Learned estimates of DFT results for possibly hypothetical materials:

Q: What does ML-r²SCAN give for IrSn on O-terminated diamond(001)?
A: The interface energy per unit area is -1.17 J/m².

Q: What does ML-r²SCAN give for a TiSb contact on Ge(110)?
A: The interface energy per unit area is 0.65 J/m².

Q: What does ML-r²SCAN give for a CuGa2 contact on CdZnTe2(110)?
A: The interface energy per unit area is 0.65 J/m².

Q: What does ML-r²SCAN give for a K contact on InAlP2(001)?
A: The interface energy per unit area is -0.10 J/m².